a-Ta$_{0.6}$Si$_{0.4}$O$_{2.3}$/InSb insulator-semiconductor interface / ML-r2SCAN with hybrid band edges (remark: a learned potential made the glass; this method failed a lab check) / CBM of Ta$_{0.6}$Si$_{0.4}$O$_{2.3}$ relative to InSb 2.7 eV
a-YO$_{1.29}$N$_{0.14}$/ML MoS$_2$ insulator-semiconductor interface / ML-r2SCAN with hybrid band edges (remark: a learned potential made the glass; this method failed a lab check) / CBM of Y$_1$O$_{1.29}$N$_{0.14}$ relative to MoS$_2$ 3.1 eV
a-Hf$_{0.8}$Sc$_{0.2}$O$_{1.9}$/SiGe insulator-semiconductor interface / ML-r2SCAN with hybrid band edges (remark: a learned potential made the glass; this method failed a lab check) / CBM of Hf$_{0.8}$Sc$_{0.2}$O$_{1.9}$ relative to SiGe 2.1 eV
a-Sc$_{0.9}$Mg$_{0.1}$O$_{1.45}$/ML MoS$_2$ insulator-semiconductor interface / ML-r2SCAN with hybrid band edges (remark: a learned potential made the glass; this method failed a lab check) / CBM of Sc$_{0.9}$Mg$_{0.1}$O$_{1.45}$ relative to MoS$_2$ 2.9 eV
a-Nd$_2$O$_3$/ML WSe$_2$ insulator-semiconductor interface / ML-r2SCAN with hybrid band edges (remark: a learned potential made the glass; this method failed a lab check; 4f levels left out) / CBM of Nd$_2$O$_3$ relative to WSe$_2$ 2.7 eV
a-Mg$_{0.7}$Al$_{0.3}$O$_{1.15}$/In$_2$AsP insulator-semiconductor interface / ML-r2SCAN with hybrid band edges (remark: a learned potential made the glass; this method failed a lab check) / CBM of Mg$_{0.7}$Al$_{0.3}$O$_{1.15}$ relative to In$_2$AsP 2.7 eV
a-Ti$_{0.8}$Al$_{0.2}$O$_{1.9}$/4H-SiC insulator-semiconductor interface / ML-r2SCAN with hybrid band edges (remark: a learned potential made the glass; this method failed a lab check) / CBM of Ti$_{0.8}$Al$_{0.2}$O$_{1.9}$ relative to 4H-SiC -0.3 eV
a-Y$_{0.9}$La$_{0.1}$O$_{1.29}$P$_{0.14}$/GaN insulator-semiconductor interface / ML-r2SCAN with hybrid band edges (remark: a learned potential made the glass; this method failed a lab check) / CBM of Y$_{0.9}$La$_{0.1}$O$_{1.29}$P$_{0.14}$ relative to GaN 1.5 eV
amorphous Ti0.8Hf0.2O1.71N0.19 on Si / ML-r2SCAN with hybrid band edges (remark: a learned potential made the glass; this method failed a lab check) / CBM of Ti$_{0.8}$Hf$_{0.2}$O$_{1.71}$N$_{0.19}$ relative to Si 0.1 eV
amorphous Zr0.8Ba0.2O1.8 on 4H-SiC / ML-r2SCAN with hybrid band edges (remark: a learned potential made the glass; this method failed a lab check) / CBM of Zr$_{0.8}$Ba$_{0.2}$O$_{1.8}$ relative to 4H-SiC 0.4 eV
amorphous Al0.9Sn0.1O1.55 on 4H-SiC / ML-r2SCAN with hybrid band edges (remark: a learned potential made the glass; this method failed a lab check) / CBM of Al$_{0.9}$Sn$_{0.1}$O$_{1.55}$ relative to 4H-SiC 0.1 eV
a-Sm$_{0.7}$B$_{0.3}$O$_{1.5}$/GaAs insulator-semiconductor interface / ML-r2SCAN with hybrid band edges (remark: a learned potential made the glass; this method failed a lab check; 4f levels left out) / CBM of Sm$_{0.7}$B$_{0.3}$O$_{1.5}$ relative to GaAs 2.2 eV
a-B$_{0.6}$Si$_{0.4}$O$_{1.24}$N$_{0.31}$/GaN insulator-semiconductor interface / ML-r2SCAN with hybrid band edges (remark: a learned potential made the glass; this method failed a lab check) / CBM of B$_{0.6}$Si$_{0.4}$O$_{1.24}$N$_{0.31}$ relative to GaN 4.2 eV
amorphous BeZrO3 on 4H-SiC / ML-r2SCAN with hybrid band edges (remark: a learned potential made the glass; this method failed a lab check) / CBM of BeZrO$_3$ relative to 4H-SiC 0.8 eV
a-La$_{0.6}$Al$_{0.4}$O$_{1.8}$N$_{0.2}$/4H-SiC insulator-semiconductor interface / ML-r2SCAN with hybrid band edges (remark: a learned potential made the glass; this method failed a lab check) / CBM of La$_{0.6}$Al$_{0.4}$O$_{1.8}$N$_{0.2}$ relative to 4H-SiC 0.7 eV
a-Y$_{0.8}$Zr$_{0.2}$O$_{1.6}$/InGaSb$_2$ insulator-semiconductor interface / ML-r2SCAN with hybrid band edges (remark: a learned potential made the glass; this method failed a lab check) / CBM of Y$_{0.8}$Zr$_{0.2}$O$_{1.6}$ relative to InGaSb$_2$ 2.8 eV